junction between Ge0.90625Si0.09375 and Hg0.5Zn0.5S0.9375Se0.0625 grown on Si(001); ML-HSE06+SOC (remark: this method failed a lab check); barrier height for electrons going from the first layer to the second layer -0.67 eV
tetragonal spinel cobalt manganite, Cl at the O position (Cl_{O}); ML-HSE06 (remark: further charges may be stable); charge-state transition level (0/-) referenced to the VBM 2.35 eV